{"compound": "Zn3As2S6", "space_group": "I-43m", "method": "ML-DFT (r2SCAN)", "conduction-band effective mass [m_e]": 1.25}